Machine-learning estimates, not calculations

KBr(110) (Fm-3m) covered by InS(010) (Pnnm) by ML-r2SCAN+rVV10 → work of separation 0.41 J/m²
NbB(111) (Cmcm) covered by HfSi2(010) (Cmcm) by ML-r2SCAN+rVV10 → work of separation 4.48 J/m²
Mo3B2(110) (P4/mbm) covered by Ru(0001) (P6_3/mmc) by ML-r2SCAN+rVV10 → work of separation 5.87 J/m²
W(110) (Pm-3n) covered by InBi(001) (P4/nmm) by ML-r2SCAN+rVV10 → work of separation 2.65 J/m²
Ba2ZnN2(101) (I4/mmm) covered by Mg(10-10) (P6_3/mmc) by ML-r2SCAN+rVV10 (remark: this method failed a lab check: work of separation) → work of separation 0.73 J/m²
Os(10-10) (P6_3/mmc) covered by Ti5Se4(100) (I4/m) by ML-r2SCAN+rVV10 → work of separation 2.73 J/m²
GaP(110) (F-43m) covered by Ti8Se3(001) (C2/m) by ML-r2SCAN+rVV10 (remark: this method failed a lab check: work of separation) → work of separation 2.1 J/m²
Sr3Ti2O7(001) (I4/mmm) covered by VB(001) (Cmcm) by ML-r2SCAN+rVV10 (remark: this method failed a lab check: work of separation) → work of separation 1.85 J/m²
P63/mmc Zr2InN(0001) on Pm-3m Ni3Ge(110) by ML-r2SCAN+rVV10 → work of separation 4.81 J/m²
Pm-3m NdCd(111) on Pm-3m TiIr3(111) by ML-r2SCAN+rVV10 → work of separation 3.69 J/m²
HoRh(110) (Pm-3m) covered by TaGe2(10-11) (P6_222) by ML-r2SCAN+rVV10 → work of separation 2.96 J/m²
P-3m1 NiTe2(0001) on F-43m ZnSe(111)B by ML-r2SCAN+rVV10 (remark: this method failed a lab check: work of separation) → work of separation 0.49 J/m²
BAs(110) (F-43m) covered by NbGe2(10-10) (P6_222) by ML-r2SCAN+rVV10 (remark: this method failed a lab check: work of separation) → work of separation 2.5 J/m²
Fm-3m HfB12(100) on R-3m Sb2Te2Se(0001) by ML-r2SCAN+rVV10 (remark: this method failed a lab check: work of separation) → work of separation 0.53 J/m²
P6222 TaGe2(0001) on Pm-3m ScPd3(111) by ML-r2SCAN+rVV10 → work of separation 3.49 J/m²
LaYO3(100) (Pnma) covered by V3Sb(110) (Pm-3n) by ML-r2SCAN+rVV10 (remark: this method failed a lab check: work of separation) → work of separation 2.38 J/m²